These calculated values have been blurred a little, so none is exact.

What does approximate r²SCAN give for the (+1/+2) defect level above the top of the valence band of the (Ga$_{Zr}$ + Hf$_{Zr}$) complex in monoclinic O$_{2}$Zr (P2$_{1}$/c) (remark: the host may rearrange around Ga_Zr–Hf_Zr(+1); the host may rearrange around Ga_Zr–Hf_Zr(+2))? 0.0 eV.
For the (0/+2) defect level above the top of the valence band of Be on Ga's site next to a vacancy of As in CuAu-I ordered InGaAs2 (P-4m2, an ordered alloy), approximate HSE yields 0.11 eV.
If you need the (+1/+2) defect level above the top of the valence band for the (La$_{Al}$ + Mg$_{Al}$) complex in corundum (Al$_{2}$O$_{3}$) (remark: the host may rearrange around La_Al–Mg_Al(+1)), approximate PBE0 gives 0.48 eV.
Approximate r²SCAN | Ca on Zr's site next to Sr on Zr's site in monoclinic ZrO2 (P21/c) (remark: the host may rearrange around Ca_Zr–Sr_Zr(-2)) | (-4/-2) defect level above the top of the valence band | 1.0 eV
The entry for the (Ca$_{Hf}$ + W$_{Hf}$) complex in monoclinic HfO$_{2}$ records the approximate PBE0 (-2/-1) defect level above the top of the valence band as about 3.78 eV.
